A fitted model's guesses for materials that may not exist

Calculations on NbRhSb2Sr in I-4m2, no. 119 with ML-DFT-r2SCAN yield an estimated band gap of 0.00 eV.
With ML-r²SCAN+rVV10, we obtain for Br6CaNaY in P2/m, no. 10 an estimated band gap of 4.38 eV.
With ML-DFT-r2SCAN, we obtain for La8Sc2Co8Cu7Ag2 in P4/mmm an estimated band gap of 0.00 eV.
Calculations on Hf2MoN3 in Cm with ML-DFT-r2SCAN yield an estimated band gap of 0.00 eV.
Calculations on Cl5FeSn in P1, no. 1 with ML-r²SCAN+U+rVV10 yield an estimated band gap of 2.02 eV.
With ML-DFT-r2SCAN, we obtain for Ba3SrGa8Au24 in P6/mmm an estimated band gap of 0.00 eV.
Calculations on CoSi2Ta5 in I4/mcm, no. 140 with ML-DFT-r2SCAN yield an estimated band gap of 0.00 eV.
Calculations on GeK16S16Se8Si7 in Cm, no. 8 with ML-r²SCAN+rVV10 yield an estimated band gap of 2.68 eV.
Calculations on Ba2GaAlSe5 in Cmc21 with ML-r²SCAN+rVV10 yield an estimated band gap of 1.55 eV.
With ML-DFT-r2SCAN, we obtain for Be3Li6N8P2Sr in P-3m1, no. 164 an estimated band gap of 2.93 eV.
With ML-r²SCAN+rVV10, we obtain for HfY4 in C2/m, no. 12 an estimated band gap of 0.00 eV.
With ML-DFT-r2SCAN, we obtain for GaHf5Sb3 in P6_3/mcm, no. 193 an estimated band gap of 0.00 eV.